These calculated values have been blurred a little, so none is exact

We ran approximate HSE06 on substitutional Si on the Hf sublattice beside a N atom occupying an O site in polar orthorhombic HfO2 (remark: some electrons of N_O–Si_Hf(-2) may be the host's own; some electrons of N_O–Si_Hf(-3) may be the host's own) and found that its ε(-2/-3) referenced to the valence band edge is 5.45 eV.
We ran approximate HSE06 on a complex of Ca replacing an Al atom and a V_Al vacancy in α-Al2O3 (remark: Ca_Al–v_Al can rearrange into a lower defect; v_Al can rearrange into a lower defect) and found that its binding energy for Ca_Al(-1) + v_Al(-1) → Ca_Al–v_Al(-2) is 0.61 eV.
We ran approximate HSE06 on boron at a carbon site beside arsenic at a silicon site in 4H-SiC and found that its position of the +1/0 level above the VBM is -0.27 eV.